Estimates from a network trained on simulations for possibly hypothetical materials (not first-principles results).

ML-HSE06, on the structure from r²SCAN+U run on CLaCrVO6 (P21) finished: high-frequency dielectric constant = 4.6
ML-HSE06 run on Li2Cd2SbP (Cc) finished: high-frequency dielectric constant = 11
ML-r2SCAN run on RbH2PO4 (P21/m) finished: high-frequency dielectric constant = 2.2
ML-r2SCAN run on BaTaO2N (P31, #144) finished: electronic dielectric permittivity εel (r2SCAN meta-GGA) = 6.1
ML-r2SCAN run on PTeI (P1, #1) finished: electronic dielectric permittivity εel (r2SCAN meta-GGA) = 9
ML-r2SCAN run on Ba2Y(BO3)2Br (P21/m, #11) finished: high-frequency dielectric constant = 3.2
ML-r2SCAN run on NaCd2GaTe4 (P-1) finished: electronic dielectric permittivity εel (r2SCAN meta-GGA) = 6.8
ML-r2SCAN run on YAl7N8 (Cm, #8) finished: high-frequency dielectric constant = 4.6
ML-HSE06 run on LaHfF7 (P21, #4) finished: high-frequency dielectric constant = 2.1
ML-HSE06 run on Na2RbRhF6 (P21/c, #14) finished: high-frequency dielectric constant = 2.1
ML-r2SCAN run on AsI7 (P-421m, #113) finished: electronic dielectric permittivity εel (r2SCAN meta-GGA) = 6.3
ML-r2SCAN run on Na2UTiO6 (P21/c, #14) finished: electronic dielectric permittivity εel (r2SCAN meta-GGA) = 5.0
ML-HSE06+D3 run on Sb8Se3Te9 (P-1) finished: high-frequency dielectric constant = 26
ML-r2SCAN run on DyZr2F11 (Cmcm, #63) finished: high-frequency dielectric constant = 2.4
ML-HSE06 run on Ho2Mn2O7 pyrochlore finished: high-frequency dielectric constant = 6.0
ML-r2SCAN run on Lu17Al6VO36 (I-4) finished: high-frequency dielectric constant = 3.9
ML-HSE06 run on FeScO3 (Pna21, #33) finished: high-frequency dielectric constant = 4.8
ML-r2SCAN run on CaHf(BO3)2 (R-3, #148) finished: electronic dielectric permittivity εel (r2SCAN meta-GGA) = 3.2
ML-r2SCAN run on Bi2S9 (R32, #155) finished: electronic dielectric permittivity εel (r2SCAN meta-GGA) = 6.9
ML-r2SCAN run on LaZnB5O10 (P21/c) finished: electronic dielectric permittivity εel (r2SCAN meta-GGA) = 3.2
ML-r2SCAN run on CsAcS2 (P63/mmc) finished: electronic dielectric permittivity εel (r2SCAN meta-GGA) = 4.2
ML-r²SCAN+U and HSE06 run on LiMgVO4 (R-3, #148) finished: high-frequency dielectric constant = 3.0
ML-HSE06 run on Sr2AlFe3O8 (P4/mmm) finished: high-frequency dielectric constant = 4.3
ML-HSE06 run on K2BaCr2O8 (R-3m, #166) finished: high-frequency dielectric constant = 3.0
ML-HSE06 run on Rb2ZrCdCuF11 (P3, #143) finished: high-frequency dielectric constant = 2.3
ML-r²SCAN and HSE06 run on CaPbTeO6 (P312, #149) finished: high-frequency dielectric constant = 3.6
ML-HSE06 run on Mg2TiO4 (Ima2, #46) finished: high-frequency dielectric constant = 3.7
ML-HSE06 run on NiTiF6 (R-3, #148) finished: high-frequency dielectric constant = 2.5
ML-r2SCAN run on KLi5Nb6O12 (P-3m1, #164) finished: high-frequency dielectric constant = 7.6
ML-r2SCAN run on Na2Mg(HfO3)2 (R-3, #148) finished: high-frequency dielectric constant = 3.3
ML-r2SCAN run on Li3SbS3 (P213, #198) finished: high-frequency dielectric constant = 5.1
ML-r2SCAN run on Bi2SeS2 (Cc, #9) finished: electronic dielectric permittivity εel (r2SCAN meta-GGA) = 13